Estimates from a network trained on simulations for materials that may not exist.

With ML-r²SCAN+rVV10, we obtain for the (10-10) surface of YAl2 in P6/mmm a work function of 3.80 eV.

Calculations on an orthorhombic La3V4Ge4(100) slab in #71 with ML-r²SCAN yield a work function of 3.47 eV.